Machine-learning estimates, not calculations

wurtzite BeO, Y on Be's site next to interstitial Na
functional: ML-predicted HSE06
energy lowering upon pairing, Y_Be(-1) + Na_i(+1) → Y_Be–Na_i(0): 2.34 eV

alpha-quartz GeO2 (P3121), substitutional Ag on the Ge sublattice next to substitutional Li on the Ge sublattice
functional: estimated HSE06
binding energy (positive if they attract) (Ag_Ge(0) + Li_Ge(0) → Ag_Ge–Li_Ge(0)): 2.98 eV

zinc-blende CdTe, C_Te-Fe_Cd complex
functional: ML-HSE06
binding energy (positive if they attract) (between neutral defects): 0.38 eV

3C-GaP, complex of silicon substituting for gallium and a vanadium interstitial defect
functional: ML-predicted HSE
Eb (positive = bound) for Si(Ga)^+ + vanadium(i)^+ ⇌ (Si(Ga)-vanadium(i))^2+: -0.25 eV

fluorite CaF2, complex of O occupying one F site and the S-on-F substitution at nearest-neighbour separation
functional: ML-estimated HSE06
binding energy for all-neutral constituents: 1.79 eV

germanium, Y in place of one Ge atom beside Al replacing a Ge atom
functional: surrogate HSE06
binding energy (Fermi level at the conduction band's bottom): -0.6 eV

zinc-blende GaAs (F-43m), O on As's site next to interstitial Fe
functional: ML-HSE06
binding energy with pair and constituents neutral: 0.81 eV

theta-Al2O3 (C2/m), 1NN complex of one P atom in place of a host O atom with Hf substituting for Al
functional: surrogate HSE06
binding energy of the complex formed via Hf_Al(+1) + P_O(+1) → Hf_Al–P_O(+2): -0.41 eV

4H-SiC, tin in place of one carbon atom beside a nitrogen atom occupying a carbon site
functional: surrogate HSE06
binding energy (positive if they attract) (N_C(+1) + Sn_C(+1) → N_C–Sn_C(+2)): -0.11 eV

β-Ga2O3 (C2/m), nearest-neighbour configuration of S on the O sublattice and substitutional Mo on the Ga site
functional: ML-estimated HSE06
stabilization energy of the pair in Mo_Ga(+3) + S_O(0) → Mo_Ga–S_O(+3): -0.1 eV

InGaZnO4 (P2/m), Li at a site normally held by In next to Hf at a site normally held by In, an ordered alloy
functional: surrogate HSE06
energy lowering upon pairing, Hf_In(+1) + Li_In(-1) → Hf_In–Li_In(0): 0.61 eV

bixbyite In2O3 (Ia-3), Zr on In's site next to interstitial Co
functional: ML-estimated HSE06
binding energy evaluated at the host's own trapped hole's level: -1.37 eV